These calculated values have been blurred a little, so none is exact

Calculations on C on O's site next to interstitial Cu in α-Al2O3 (R-3c) with approximate HSE06 (remark: C_O–Cu_i(+4) may not be converged; a level of C_O–Cu_i may be missing) yield a binding energy (positive if they attract) (C_O(+2) + Cu_i(+2) → C_O–Cu_i(+4)) of 0 eV.

With approximate r2SCAN, we obtain for Pt migration by the vacancy mechanism in Ti (P63/mmc) (hcp, on Ti's site, paired with a vacancy of Ti) a migration barrier (within the (0 0 1) plane) of 0.92 eV.

With approximate HSE06, we obtain for a B<sub>C</sub>-B<sub>Si</sub> pair in 3C-silicon carbide (F-43m) a transition level above valence band (0/-1) of 1.85 eV.

With approximate HSE06, we obtain for a F<sub>O</sub>-Y<sub>Zr</sub> pair in HfZrO<sub>4</sub> (HZO) (Pc) (compositionally ordered alloy) a transition level above valence band (+1/0) of -0.29 eV.

With approximate HSE06, we obtain for a vacancy of N next to interstitial H in wurtzite GaN (P63mc) a binding energy (positive if they attract) (v_N(+1) + H_i(-1) → v_N–H_i(0)) of 2.13 eV.

With approximate HSE06, we obtain for a Ge<sub>Zr</sub>-La<sub>Zr</sub> pair in monoclinic zirconia a binding energy (positive if they attract) (between neutral defects) of 1.01 eV.

Calculations on gallium hopping between interstitial positions in tetragonal strontium titanate (I4/mcm) (charge state +3) with approximate r2SCAN yield a migration barrier (in all three dimensions) of 0.36 eV.

With approximate r2SCAN, we obtain for Ge migration by the interstitial mechanism in Si (Fd-3m) (diamond-cubic, charge 0) a migration barrier (in all three dimensions) of 0.49 eV.

With approximate HSE06, we obtain for an As<sub>Ga</sub>-C<sub>As</sub> pair in zinc-blende gallium arsenide (F-43m) a transition level above valence band (+1/0) of 0.96 eV.

Calculations on a Ba<sub>Hf</sub>-Nb<sub>Hf</sub> pair in monoclinic hafnium oxide (P2<sub>1</sub>/c) with approximate HSE06 yield a transition level above valence band (-1/-2) of 4.28 eV.

With approximate HSE06, we obtain for a Re<sub>W</sub>-H<sub>i</sub> pair in tungstenite (tungsten disulfide) (P6<sub>3</sub>/mmc) a transition level above valence band (+2/0) of 0.7 eV.

With approximate HSE06, we obtain for cobalt hopping between interstitial positions in rutile tin dioxide (P4<sub>2</sub>/mnm) (charge state +2, unpaired electrons: 3) a migration barrier (along [0 0 1]) of 0.13 eV.

With approximate r2SCAN, we obtain for P migration by the interstitial mechanism in SiO2 (P3221) (α-quartz, charge -1) a migration barrier (along [0 0 1]) of 1.39 eV.

Calculations on vacancy-mediated selenium diffusion on the phosphorus sublattice in zinc-blende indium phosphide (F-43m) (charge state +2) with approximate r2SCAN (remark: The guest and the vacancy have formal charges of one sign, so they may repel, and be kept together only by the definition) yield a migration barrier (in all three dimensions) of 2.62 eV.

With approximate HSE06, we obtain for a C<sub>O</sub>-Ti<sub>Ga</sub> pair in β-gallium oxide (C2/m) a binding energy (positive if they attract) (C_O(0) + Ti_Ga(+1) → C_O–Ti_Ga(+1)) of 0.43 eV.

Calculations on a Ca<sub>Al</sub>-Y<sub>Al</sub> pair in wurtzite aluminum nitride (P6<sub>3</sub>mc) with approximate HSE06 yield a binding energy (positive if they attract) (Fermi level at the conduction band's bottom) of -0.8 eV.

With approximate HSE06, we obtain for an In<sub>Zn</sub>-Li<sub>Zn</sub> pair in B4 zinc oxide (remark: a level of Li_Zn(0) may be missing; Li_Zn probably holds its hole too weakly here) a binding energy (positive if they attract) (Fermi level at the valence band's top) of 0.37 eV.

With approximate HSE06, we obtain for an Al<sub>In</sub>-N<sub>O</sub> pair in c-indium oxide a transition level below conduction band (+2/+1) of 1.08 eV.

With approximate HSE06, we obtain for an As<sub>Ge</sub>-V<sub>Ge</sub> pair in rutile germanium dioxide (remark: As_Ge–v_Ge can rearrange into a lower defect; v_Ge(-4) may not be converged; v_Ge can rearrange into a lower defect) a binding energy (positive if they attract) (As_Ge(+1) + v_Ge(-4) → As_Ge–v_Ge(-3)) of 1.77 eV.

With approximate HSE06, we obtain for a Si<sub>Sc</sub>-V<sub>O</sub> pair in bixbyite scandium oxide a binding energy (positive if they attract) (Si_Sc(+1) + v_O(+2) → Si_Sc–v_O(+3)) of 0.67 eV.

Calculations on a N<sub>O</sub>-H<sub>i</sub> pair in anatase titanium dioxide with approximate HSE06 (remark: the host may rearrange around N_O–H_i(+8); N_O–H_i(+8) may not be converged; N_O–H_i(+6) may not be converged) yield a transition level below conduction band (+8/+6) of 1.7 eV.

With approximate HSE06, we obtain for an O<sub>N</sub>-O<sub>N</sub> pair in beta-silicon nitride (remark: the host may rearrange around O_N–O_N(-2)) a transition level above valence band (0/-2) of 4.57 eV.

Calculations on a Sn<sub>Ge</sub>-V<sub>Ge</sub> pair in zinc-blende SiGe (compositionally ordered alloy) with approximate HSE06 (remark: Sn_Ge–v_Ge(-1) can rearrange into a lower defect; Sn_Ge–v_Ge(-2) can rearrange into a lower defect) yield a transition level below conduction band (-1/-2) of -0.31 eV.

Calculations on a V<sub>La</sub>-V<sub>O</sub> pair in hexagonal lanthanum oxide (P-3m1) with approximate HSE06 yield a binding energy (positive if they attract) (v_La(-3) + v_O(+2) → v_La–v_O(-1)) of 1.18 eV.

With approximate HSE06, we obtain for a P<sub>Si</sub>-P<sub>Si</sub> pair in HfSiO<sub>4</sub> (hafnium silicate) (I4<sub>1</sub>/amd) a binding energy (positive if they attract) (P_Si(-1) + P_Si(-1) → P_Si–P_Si(-2)) of -0.37 eV.

With approximate HSE06, we obtain for a C<sub>N</sub>-V<sub>B</sub> pair in BN (boron nitride) (F-43m) (remark: C_N–v_B can rearrange into a lower defect) a binding energy (positive if they attract) (C_N(-1) + v_B(-1) → C_N–v_B(-2)) of 0.45 eV.

Calculations on a V<sub>Mg</sub>-V<sub>O</sub> pair in rock-salt magnesium oxide with approximate HSE06 yield a transition level above valence band (+1/0) of -0.12 eV.

With approximate r2SCAN, we obtain for Na migration by the interstitial mechanism in LiTaO3 (R3c) (rhombohedral, charge +1) a migration barrier (in all three dimensions) of 2.45 eV.

Calculations on an As<sub>Ge</sub>-P<sub>Ge</sub> pair in diamond-cubic germanium (Fd-3m) with approximate HSE06 yield a binding energy (positive if they attract) (between neutral defects) of -0.04 eV.

With approximate HSE06, we obtain for F on O's site next to N on O's site in InGaZnO4 (P2/m) (an ordered alloy) (remark: F_O–N_O(+4) may not be converged; N_O(+5) may not be converged) a binding energy (positive if they attract) (Fermi level at the valence band's top) of -3.17 eV.

With approximate HSE06, we obtain for a Ge<sub>C</sub>-P<sub>C</sub> pair in cubic diamond (carbon) a transition level above valence band (+1/0) of 4.23 eV.

Calculations on a C<sub>N</sub>-C<sub>N</sub> pair in sinoite (disilicon dinitride oxide) with approximate HSE06 yield a transition level above valence band (0/-1) of 2.46 eV.